Rough figures, taken from calculations and perturbed at random

Q: What does approximate DFT-HSE06 give for a pair made of antisite carbon on the silicon sublattice and hydrogen at an interstitial site in 4H-silicon carbide in P63mc?
A: The association energy for C_Si[0] + H_i[-1] → (C_Si–H_i)[-1] (positive means attraction) is 1.17 eV.

Q: What does approximate DFT-HSE06 give for a pair made of carbon substituting for oxygen and tin substituting for hafnium in monoclinic hafnium oxide (remark: some electrons of C_O–Sn_Hf(-4) may be the host's own)?
A: The association energy for C_O[-2] + Sn_Hf[-2] → (C_O–Sn_Hf)[-4] (positive means attraction) is -1.16 eV.

Q: What does approximate DFT-HSE06 give for F on O's site next to Si on Hf's site in HfZrO4 in Pc (an ordered alloy) (remark: some electrons of F_O–Si_Hf(-5) may be the host's own; F_O–Si_Hf(-5) may not be converged; some electrons of Si_Hf(-2) may be the host's own)?
A: The association energy for F_O[-1] + Si_Hf[-2] + 2 e⁻ → (F_O–Si_Hf)[-5] (positive means attraction) is 1.31 eV.

Q: What does approximate DFT-HSE06 give for a pair made of lanthanum substituting for zirconium and a vacant oxygen site in monoclinic zirconia?
A: The association energy for La_Zr[-1] + Va_O[0] → (La_Zr–Va_O)[-1] (positive means attraction) is 0.31 eV.

Task: estimate the approximate DFT-HSE06 result for a pair made of silver substituting for cadmium and arsenic substituting for tellurium in cadmium telluride (CdTe).
Answer: association energy for Ag_Cd[-1] + As_Te[-1] → (Ag_Cd–As_Te)[-2] (positive means attraction) -0.74 eV

Q: What does approximate DFT-HSE06 give for a pair made of germanium substituting for aluminum and titanium substituting for aluminum in aluminum nitride (AlN)?
A: The association energy for Ge_Al[+1] + Ti_Al[+1] → (Ge_Al–Ti_Al)[+2] (positive means attraction) is -1.04 eV.

Q: What does approximate DFT-HSE06 give for a pair made of arsenic substituting for nitrogen and zinc substituting for gallium in gallium nitride (GaN) (remark: As_N–Zn_Ga can rearrange into a lower defect)?
A: The association energy for As_N[+1] + Zn_Ga[0] → (As_N–Zn_Ga)[+1] (positive means attraction) is 1 eV.

Q: What does approximate DFT-HSE06 give for a pair made of a substitutional sulfur dopant and oxygen at an interstitial site in silicon (Si)?
A: The association energy for S_Si[+2] + O_i[0] → (S_Si–O_i)[+2] (positive means attraction) is 0.12 eV.

Q: What does approximate DFT-HSE06 give for Y on Al's site next to a vacancy of O in α-Al2O3 in R-3c?
A: The association energy for Y_Al[0] + Va_O[-2] → (Y_Al–Va_O)[-2] (positive means attraction) is 1.96 eV.